ML-r2SCAN meta-GGA predicts that cubic V4InSe4O4 (F-43m, no. 216) has a wavelength at the reflectance minimum of 544 nm.

ML-r2SCAN meta-GGA predicts that Sc3PtC (I4/mcm) has a wavelength at the reflectance minimum of 594 nm.

ML-r2SCAN meta-GGA gives Y2AuZn4In3 (P-4m2) a wavelength at the reflectance minimum of 497 nm.

ML-r2SCAN meta-GGA gives orthorhombic Sc5MgPt6 (Immm, no. 71) a wavelength at the reflectance minimum of 411 nm.

ML-r2SCAN meta-GGA predicts that orthorhombic CaPtPd (Pmma, no. 51) has a wavelength at the reflectance minimum of 505 nm.

ML-r2SCAN meta-GGA predicts that Zr4MgRu3 (P-3) has a wavelength at the reflectance minimum of 463 nm.

ML-r2SCAN meta-GGA gives Mg5HfZn6 (Immm) a wavelength at the reflectance minimum of 493 nm.

ML-r2SCAN+rVV10 gives tetragonal Cs2TlAg2Br7 (I4/mmm, no. 139) a wavelength at the reflectance minimum of 513 nm.

ML-r2SCAN meta-GGA predicts that cubic YbAuZn (Fm-3m, no. 225) has a wavelength at the reflectance minimum of 614 nm.

ML-r2SCAN meta-GGA gives tetragonal BaSrCu3Si4Au (P-4m2, no. 115) a wavelength at the reflectance minimum of 498 nm.

ML-r2SCAN meta-GGA predicts that tetragonal Al2SnGa (P4/mmm, no. 123) has a wavelength at the reflectance minimum of 634 nm.

ML-r2SCAN meta-GGA predicts that rhombohedral Sr3Si4Sn2Ru3 (R-3m, no. 166) has a wavelength at the reflectance minimum of 567 nm.